# Values estimated by a neural network

According to ML-r2SCAN+U, Cs4Re3O10 in C2, #5 has a distance to the next conduction band of its spin of 0.05 eV. According to ML-r2SCAN meta-GGA, TlVF3 in P6_3/mmc, #194 has a distance to the next conduction band of its spin of 0.65 eV.